Formula	Symmetry	System	Functional	Result
Mn3Fe2Ge3	P63/mcm	(10-10) surface	ML-DFT-r2SCAN	tensile surface stress averaged over directions 2.4 N/m
calcium yttrium niobium oxide Ca2YNbO6	Pc	-	ML-DFT-r2SCAN	elastic constant (C11) 228 GPa
hafnium strontium phosphide HfSrP2	P6_3mc	-	ML-DFT-r2SCAN	reflectance (650 nm) 45 %
Be4Mg8S3Se6Te3	P-4m2	-	ML-r2SCAN+rVV10	universal anisotropy index 0.8
CsK2P	C2221	at 300 K	ML-r2SCAN+rVV10	median free path (heat carriers) 9 nm
intermetallic Ir3InGa2	P4/mmm	-	ML-DFT-r2SCAN	resistivity times mean free path 13 ×10⁻¹⁶ Ω m²
intermetallic Nb2IrAu	Fm-3m	-	ML-DFT-r2SCAN	interband ε2 (0.75 eV) 59
intermetallic PtSnIn4	P4/mmm	-	ML-DFT-r2SCAN	states at the Fermi level 0.33 per eV per atom
intermetallic Ti6NiAl2	P-62m	-	ML-DFT-r2SCAN	lowest plasmon 16 eV
Gd2O14S2Te2Zn	P-1	-	ML-DFT-r2SCAN	vibrational free energy (298 K) 47 meV/atom
intermetallic Sc2OsSn	Fm-3m	-	ML-DFT-r2SCAN	plasmonic quality −ε1/ε2 at 633 nm 0.0
Ba3N3OP	P2_13	-	ML-PBEsol+U	birefringence 0.01